{"formula": "tetragonal RuIr6Pd", "sg": "P4/mmm, #123", "xc": "ML-r²SCAN", "interband imaginary permittivity ε″ at 0.5 eV": 211}
{"formula": "CaIrBi2", "sg": "R3m", "xc": "ML-r2SCAN+rVV10", "interband imaginary permittivity ε″ at 0.5 eV": 33}
{"formula": "orthorhombic TaV3Cr8", "sg": "Cmmm, #65", "xc": "ML-r²SCAN", "interband imaginary permittivity ε″ at 0.5 eV": 46}
{"formula": "tetragonal Th4CuAu2Ga8", "sg": "I-42m, #121", "xc": "ML-r2SCAN+rVV10", "interband imaginary permittivity ε″ at 0.5 eV": 58}
{"formula": "tetragonal Mg2NiIn8", "sg": "P4/mmm, #123", "xc": "ML-r²SCAN", "interband imaginary permittivity ε″ at 0.5 eV": 155}
{"formula": "tetragonal BaMg2GaGe", "sg": "I4mm, #107", "xc": "ML-r²SCAN", "interband imaginary permittivity ε″ at 0.5 eV": 11}
{"formula": "Ti4TaNb", "sg": "P-1", "xc": "ML-r²SCAN", "interband imaginary permittivity ε″ at 0.5 eV": 116}
{"formula": "rhombohedral Pd6ZnAs", "sg": "R-3m, #166", "xc": "ML-r²SCAN", "interband imaginary permittivity ε″ at 0.5 eV": 64}
{"formula": "tetragonal Zr4ZnRe3Ni3Ge4", "sg": "P-42m, #111", "xc": "ML-r²SCAN", "interband imaginary permittivity ε″ at 0.5 eV": 33}
{"formula": "orthorhombic Ru5PtZn2", "sg": "Cmmm, #65", "xc": "ML-r²SCAN", "interband imaginary permittivity ε″ at 0.5 eV": 115}
{"formula": "orthorhombic Cu5Au6Al", "sg": "Cmmm, #65", "xc": "ML-r²SCAN", "interband imaginary permittivity ε″ at 0.5 eV": 75}
{"formula": "orthorhombic La3ThFe5Si8", "sg": "Cmcm, #63", "xc": "ML-r²SCAN", "interband imaginary permittivity ε″ at 0.5 eV": 55}